Output of a DFT surrogate for possibly hypothetical materials (not simulated directly)

We ran ML-DFT-r2SCAN on Pb3MgO4 (Pmn21) and found that its κ_L (avg., isotopically pure, 300 K, r2SCAN-BTE) is 2.3 W m⁻¹ K⁻¹. When Zn7Ta2O12 (C2/c) is calculated with ML-DFT-r2SCAN, the electron band mass is 0.4 m₀. We ran ML-r2SCAN+rVV10 on Fm-3m LiI(111) on P21 Te2O5(100) (remark: this method failed a lab check) and found that its work of interfacial separation is 0.7 J m⁻². When Ti2V3O4 (C2/m) is calculated with ML-DFT (LDA), the shear modulus is 117 GPa. We ran ML-DFT-r2SCAN on largely disordered TaSc on a-ZrO₂, with 2 O/nm² at the interface (remark: a learned potential made the glass) and found that its ideal work of separation with unrelaxed surfaces is 4.9 J m⁻². We ran ML-HSE06 + spin-orbit coupling on the In₀.₆₈₇₅Al₀.₃₁₂₅As₀.₁₂₅Sb₀.₈₇₅/GaP₀.₄₃₇₅As₀.₅₆₂₅ heterojunction on a (001) AlAs₀.₂₅Sb₀.₇₅ substrate (remark: this method failed a lab check) and found that its valence band discontinuity ΔE_v (positive if higher in In₀.₆₈₇₅Al₀.₃₁₂₅As₀.₁₂₅Sb₀.₈₇₅) is 0.5 eV. We ran ML-r2SCAN+rVV10 with HSE06 band edges on Re(0001)/Y₂Si₂O₇(110) and found that its Schottky barrier Φ_n is 2.3 eV. When cubic LiZn(100) on chalcopyrite ZnSnSb₂(110) is calculated with ML-r2SCAN+rVV10 (remark: this method failed a lab check), the work of interfacial separation is 1.3 J m⁻².